Surrogate-model predictions

{"compound": "Pm-3m ThRh3(111) on P63/mmc BaAgSb(0001)", "method": "ML-estimated r2SCAN+rVV10", "remark": "this method failed a lab check: work of separation", "work of separation (WoS) [J m⁻²]": 0.9}
{"compound": "tungsten(111) (Im-3m)/cubic ScPt(110) stack", "method": "ML-estimated r2SCAN+rVV10", "work of separation (WoS) [J m⁻²]": 3.6}
{"compound": "trigonal discandium carbide (0001)/tetragonal V8N(100) stack", "method": "ML-estimated r2SCAN+rVV10", "work of separation (WoS) [J m⁻²]": 3.2}
{"compound": "Ag(111) on BN(0001) (layered boron nitride structure)", "method": "ML-estimated r2SCAN+rVV10", "remark": "this method failed its lab check", "interfacial cleavage energy [J m⁻²]": 0.4}